Output of a DFT surrogate for possibly hypothetical materials

[an ML model of a dielectric-dependent hybrid with spin–orbit coupling] β-Al0.25In0.25Ga1.5O3/β-Ga0.5Al1.5O3 interface, (001) orientation, at the in-plane lattice constant of β-Ga2O3 (remark: this method failed a lab check): valence-band offset (first layer minus the second layer) = 0.29 eV